# Approximate values from a learned model for possibly hypothetical materials

Ca2Fe(PO4)2·2H2O (P-1) | ML-r2SCAN+U (remark: without LO-TO splitting) | maximum zone-center phonon frequency (no LO-TO splitting) 3304 cm^-1
LiGeBrF2 (P-1) | ML-r2SCAN+rVV10 | electron effective mass 0.96 mₑ
Fe2Pb2Se2OF2 (Cc) | ML-DFT (r2SCAN) (remark: without LO-TO splitting) | maximum zone-center phonon frequency (no LO-TO splitting) 484 cm^-1
La2Hf39Sc3N28 (Cm) | ML-DFT (r2SCAN) | average linear thermal expansion coefficient at 300 K 6.2 10⁻⁶/K
ZrGe3Mo5N7 (P4mm) | ML-DFT (r2SCAN) | intrinsic resistivity at 300 K 42.5 uOhm cm
Hf7Sc35Te12 (010) (Cmmm) | ML-DFT (r2SCAN) | DFT-r2SCAN adsorption energy of atomic hydrogen -1.19 eV
a-Ba0.6Ge0.4O1.2N0.13/InAs stack | ML-r2SCAN with hybrid band edges (remark: a learned potential made the glass; this method failed a lab check) | CBO (insulator − the semiconductor) 2.62 eV
RaTiSe3 (Pnma) | ML-r2SCAN+rVV10 | isotopically pure average lattice thermal conductivity at 300 K (r2SCAN, BTE) 1.21 W/(m K)
amorphous Si-B-Zr-O-N (cation ratio Si:B:Zr = 73:19:8, N/(N+O) = 0.17) | ML-r2SCAN+rVV10 (remark: a learned potential made the glass) | formation energy -2.56 eV/atom
C15 ZrW2(110) contact on trigonal BaMg2Sb2(10-11) | ML-r2SCAN+rVV10 with HSE06 band edges (remark: this method failed a lab check) | ΦBn 0.25 eV
Ba8Be3AgAs7 (Pmc21) | ML-hybrid DFT (HSE06) | predicted band gap 0.80 eV
cubic PbTiO3(100)/tetragonal CuAlS2(101) stack, coincidence cell 2 | ML-r2SCAN+rVV10 (remark: this method failed a lab check) | ideal work of separation (W_sep) 1.16 J/m²